Estimated by a model fitted to DFT

At the ML-estimated r²SCAN+rVV10 level, V(110)/Nb2C(0001) (remark: this method has passed no lab check, and failed one on pairs that react) shows a work of interfacial separation per unit area of 5.2 J m-2.
According to ML-estimated r²SCAN+rVV10, a CoSi2(111)/V3Ge(111) stack has an interface separation energy of 4.97 J m-2.
According to ML-estimated r²SCAN+rVV10, Pd(001) on TiO2(100) (rutile structure) (remark: this method failed a lab check: a work of adhesion's change between two substrates) has a work of interfacial separation per unit area of 0.91 J m-2.
At the ML-estimated r²SCAN+rVV10 level, Pnma ZrGe(010) on R-3m TlBiS2(0001) (remark: this method failed a lab check: work of separation) shows an interface separation energy of 1.09 J m-2.
At the ML-estimated r²SCAN+rVV10 level, Pm-3m TaIr3(111) on Fd-3m ZrMo2(111) shows an interface separation energy of 5.9 J m-2.
At the ML-estimated r²SCAN+rVV10 level, Ca(001)/α-cristobalite-type SiO2(111) (remark: this method failed a lab check: a work of adhesion's change between two substrates) shows a work of interfacial separation per unit area of 1.46 J m-2.
According to ML-estimated r²SCAN+rVV10, a Li(110)/BaNiO3(10-10) stack (remark: this method failed a lab check: work of separation) has an interface separation energy of 2.53 J m-2.
According to ML-estimated r²SCAN+rVV10, a BaNbO3(110)/ZrTe3(001) stack has an interface separation energy of 0.83 J m-2.
At the ML-estimated r²SCAN+rVV10 level, a Cr2AlC(0001)/Pd2Ge(11-21) stack shows an interface separation energy of 4 J m-2.
At the ML-estimated r²SCAN+rVV10 level, a Na(110)/V3Sb(111) stack shows an interface separation energy of 1.16 J m-2.
At the ML-estimated r²SCAN+rVV10 level, Re(0001)/CaMoO4(112) (remark: this method failed a lab check: a work of adhesion's change between two substrates) shows a work of interfacial separation per unit area of 1.03 J m-2.
At the ML-estimated r²SCAN+rVV10 level, a Cr3C2(001)/SmRh(110) stack shows an interface separation energy of 3.48 J m-2.
At the ML-estimated r²SCAN+rVV10 level, a MgSc2S4(110)/K2Se(110) stack shows an interface separation energy of 0.84 J m-2.
According to ML-estimated r²SCAN+rVV10, a Sc5Si3(0001)/FeCo(110) stack has an interface separation energy of 3.53 J m-2.
According to ML-estimated r²SCAN+rVV10, a CsPbF3(110)/YSF(0001) stack has an interface separation energy of 0.83 J m-2.
According to ML-estimated r²SCAN+rVV10, a CsS(101)/ZnF2(100) stack has an interface separation energy of 0.38 J m-2.
According to ML-estimated r²SCAN+rVV10, a ZrSiSe(001)/BaSiF6(10-10) stack (remark: this method failed a lab check: work of separation) has an interface separation energy of 0.25 J m-2.
At the ML-estimated r²SCAN+rVV10 level, a fcc Co(100)/Zr2InN(0001) stack shows an interface separation energy of 4.66 J m-2.
According to ML-estimated r²SCAN+rVV10, CuAu(101)/Si-terminated CoSi(111) (remark: this method has passed no lab check, and failed one on pairs that react) has a work of interfacial separation per unit area of 2.9 J m-2.
According to ML-estimated r²SCAN+rVV10, a fcc Co(111)/SnO2(101) stack (remark: this method failed a lab check: work of separation) has an interface separation energy of 2.35 J m-2.
According to ML-estimated r²SCAN+rVV10, a V2AlC(10-10)/AuZn(100) stack has an interface separation energy of 2.3 J m-2.
At the ML-estimated r²SCAN+rVV10 level, a BaO(100)/MgGeP2(001) stack shows an interface separation energy of 1.51 J m-2.
At the ML-estimated r²SCAN+rVV10 level, a TmTl(111)/MoB2(10-14) stack shows an interface separation energy of 2.57 J m-2.
At the ML-estimated r²SCAN+rVV10 level, Pm-3m KMgH3(100) on P42/nmc ZrO2(001) shows an interface separation energy of 0.37 J m-2.
At the ML-estimated r²SCAN+rVV10 level, a Zr2Se(100)/RbDyO2(10-14) stack (remark: this method failed a lab check: work of separation) shows an interface separation energy of 0.87 J m-2.
At the ML-estimated r²SCAN+rVV10 level, a SrNbO3(010)/tetragonal YSi2(001) stack shows an interface separation energy of 2.28 J m-2.
According to ML-estimated r²SCAN+rVV10, CuPd(110)/PtSi(210) (remark: this method has passed no lab check, and failed one on pairs that react) has a work of interfacial separation per unit area of 3 J m-2.
At the ML-estimated r²SCAN+rVV10 level, I4/mcm Hf2Si(101) on P4/mmm NbIr(110) shows an interface separation energy of 4.4 J m-2.
At the ML-estimated r²SCAN+rVV10 level, an Y2BiO2(001)/InAs(100) stack (remark: this method failed a lab check: work of separation) shows an interface separation energy of 2.14 J m-2.
According to ML-estimated r²SCAN+rVV10, a TiSe2(0001)/CoSn2(110) stack has an interface separation energy of 0.56 J m-2.
At the ML-estimated r²SCAN+rVV10 level, a ZrB12(111)/Zr2Ni(110) stack shows an interface separation energy of 6.83 J m-2.
According to ML-estimated r²SCAN+rVV10, a NaI(110)/Bi2Sn2O7(110) stack has an interface separation energy of 0.34 J m-2.